Machine-learning estimates, not calculations

wurtzite GaN, substitutional yttrium on the gallium sublattice beside a S_N substitution | ML-predicted HSE06 | reaction energy gain for S_N(+1) + Y_Ga(0) → S_N–Y_Ga(+1) -0.15 eV
Si2N2O (space group Cmc21), O occupying one N site in the first coordination shell of the K_Si substitutional defect | ML-HSE06 | energy gain upon K_Si(-2) + O_N(+1) → K_Si–O_N(-1) 3.62 eV